Estimated by a model fitted to DFT

Q: What does ML-r²SCAN+rVV10 give for I-4 Ni3P(100) on Im-3m Cr(100)?
A: The work of separation is 3.83 J/m².

Task: estimate the ML-r²SCAN+rVV10 result for TiN(001) on YF3(111) (β-YF3 structure) (remark: this method failed a lab check: a work of adhesion's change between two substrates).
Answer: work of separation 0.77 J/m²

Task: estimate the ML-r²SCAN+rVV10 result for a trigonal AgScSe2 (0001)/wurtz-kesterite Ag2ZnSiS4 (010) junction.
Answer: work of separation 0.87 J/m²

Q: What does ML-r²SCAN+rVV10 give for a cubic LaH2 (111)/monoclinic TaS3 (10-2) junction?
A: The work of separation is 1.72 J/m².

Q: What does ML-r²SCAN+rVV10 give for a hexagonal Tc (0001)/monoclinic ZrTe3 (001) junction?
A: The work of separation is 1.75 J/m².

Task: estimate the ML-r²SCAN+rVV10 result for a fcc Co (111)/tetragonal TiAl (101) junction.
Answer: work of separation 4.41 J/m²

Task: estimate the ML-r²SCAN+rVV10 result for P-6m2 TaN(10-10) on P-3m1 Ba5Nb4O15(0001) (remark: this method failed a lab check: work of separation).
Answer: work of separation 0.47 J/m²

Task: estimate the ML-r²SCAN+rVV10 result for the interface between CuAu (101) and fluorite-structured CoSi2 (110) (remark: this method has passed no lab check, and failed one on pairs that react).
Answer: work of separation 2.65 J/m²